1. Sc15Os5C19 in Cm: ML-PBEsol phonon-limited resistivity at 300 K 109 μΩ cm
2. Nd<sub>2</sub>AlSi<sub>2</sub>Sn<sub>2</sub>Ir in Cmcm: ML-r2SCAN phonon-limited resistivity at 300 K 38 μΩ cm
3. FePt<sub>8</sub> in P4/mmm: ML-PBEsol phonon-limited resistivity at 300 K 11 μΩ cm
4. TiAs in P63/mmc: ML-r2SCAN phonon-limited resistivity at 300 K 37 μΩ cm
5. Zr<sub>3</sub>GeN in Cmcm: ML-r2SCAN phonon-limited resistivity at 300 K 35 μΩ cm
6. strontium digermanide (SrGe<sub>2</sub>) in C2/m: ML-r2SCAN phonon-limited resistivity at 300 K 69 μΩ cm
7. LuCu<sub>4</sub>Al<sub>8</sub> in I4/mmm: ML-r2SCAN phonon-limited resistivity at 300 K 13 μΩ cm
8. Zr<sub>4</sub>Te<sub>9</sub> in R-3m: ML-r2SCAN phonon-limited resistivity at 300 K 103 μΩ cm
9. ZrCuNiS<sub>3</sub> in P-43m: ML-r2SCAN phonon-limited resistivity at 300 K 108 μΩ cm
10. Ti<sub>14</sub>Ga<sub>3</sub>Mo<sub>5</sub>N<sub>18</sub> in Cm: ML-r2SCAN phonon-limited resistivity at 300 K 74 μΩ cm
11. ordered MnAs<sub>0.25</sub>P<sub>0.75</sub> in Pmm2: ML-PBEsol with spin–orbit coupling phonon-limited resistivity at 300 K 52 μΩ cm
12. TiAlSi in P6<sub>3</sub>/mmc: ML-r2SCAN phonon-limited resistivity at 300 K 19 μΩ cm